Predictions of a model fitted to DFT for known or invented materials (not first-principles results).

Fe₂NdO₄ (P4₁22, #91) was studied in ML-r2SCAN+U and HSE06, where its elastic stiffness C44 equals 67 GPa. MgZrAu (P4/nmm, #129) was studied in ML-r²SCAN, where its elastic stiffness C44 equals 51 GPa. SbI₂Br₃Cl₆ (P1̄, #2) was studied in ML-r2SCAN+rVV10, where its elastic stiffness C44 equals 6 GPa. Y₄In₄IrPt (Amm2, #38) was studied in ML-r²SCAN, where its elastic stiffness C44 equals 44 GPa. La2RhIrIn4 (Amm2) was studied in ML-r²SCAN, where its elastic stiffness C44 equals 23 GPa. Within ML-r²SCAN, Ga₅AuP (P4/mmm, #123) is found to have an elastic stiffness C44 of 16 GPa. Gd4As3 (I-43d) was studied in ML-r2SCAN+rVV10, where its elastic stiffness C44 equals 37 GPa. Within ML-r2SCAN+rVV10, Li2AgPb2F7 (P4/nmm) is found to have an elastic stiffness C44 of 19 GPa.